AuPd₈Si₂ [Immm, no. 71] was studied in ML-r2SCAN, where its Re εr at 633 nm wavelength equals -9.
Within ML-r2SCAN+U, the (10-1) surface of RbO3 [P21/c] is found to have a height of occupied surface states above the valence-band maximum (VBM) of 0.17 eV.
AsCV₂ [P6₃/mmc, no. 194] was studied in ML-r2SCAN, where its stiffness matrix element C11 equals 340 GPa.
F₂₁Fr₄K₂O₂ZnZr₄ [P1, no. 1] was studied in ML-r2SCAN, where its Eg (r2SCAN, no SOC) equals 1.8 eV.